{"formula": "aluminum gallium nitride (Al2GaN3)", "sg": "Cmc2_1", "case": "neutral nitrogen-site vacancy, nitrogen-rich environment", "xc": "ML-DFT-r2SCAN", "ΔE_f [eV]": 5.30}
{"formula": "ordered Al0.625Ga4.375SnSb3Te", "sg": "P-1", "case": "neutral gallium-site vacancy, gallium-rich environment", "xc": "ML-DFT-r2SCAN", "ΔE_f [eV]": 1.26}